Predictions of a model fitted to DFT for real and hypothetical materials:

When BiGeSO6 (space group P63/mmc) (300 K) is calculated with ML-r2SCAN+U, the frequency at which the normalised accumulated lattice thermal conductivity reaches 90% is 301 cm-1.

We ran ML-r2SCAN+U shifted to the HSE06 gap on Mn2Zn3CoF12 (space group P21/c) and found that its Δn at 589 nm is 0.0221.